Predictions of a model fitted to DFT for possibly hypothetical materials (not simulated directly)

| compound | symmetry | functional | ε_elec from r2SCAN |
|---|---|---|---|
| Ga2HfTaN5 | Pca21 | ML-r2SCAN | 7.5 |